Values estimated by a neural network for known or invented materials (not simulated directly):

Mg₃Ga₄Si₃B₂N₁₂ in Pc, #7; ML-DFT (r2SCAN); electron effective mass: 0.36 m0
K₄Fe₃AlO₈ in P1, #1; ML-r2SCAN+U; electron effective mass: 21.3 m0
Ni3VO4(AsO4) in C2/m; ML-r2SCAN+U; electron effective mass: 8.5 m0
Cs₂P₃ in Fmmm, #69; ML-r2SCAN+rVV10; electron effective mass: 0.76 m0
Rb₃Ba₂AmO₆ in C2/m, #12; ML-DFT (r2SCAN); electron effective mass: 11.6 m0
Ca₃Al₂Bi₄ in C2/c, #15; ML-r2SCAN+rVV10; electron effective mass: 0.42 m0
PbCl₂F₂ in Ccc2, #37; ML-r2SCAN+rVV10; electron effective mass: 0.54 m0
CsLiZnO₂ in C2/m, #12; ML-DFT (r2SCAN); electron effective mass: 0.37 m0